{"compound": "Sc4Co3Ni9", "space_group": "C2/m, #12", "method": "ML-r2SCAN", "imaginary part of the dielectric constant due to interband transitions at 1.25 eV": 40.8}
{"compound": "Ba3Sc2Ni2La4", "space_group": "P-3m1, #164", "method": "ML-r2SCAN", "lowest principal unscreened plasma frequency [eV]": 1.57}
{"compound": "YRh4B4", "space_group": "P42/n", "method": "ML-r2SCAN", "mean ε2 over 800–2500 nm (interband only, no Drude term)": 27.1}
{"compound": "GaVMo3S8", "space_group": "R3m, #160", "method": "ML-r²SCAN+rVV10 shifted to the HSE06 gap", "optical birefringence at 589 nm": 0.35}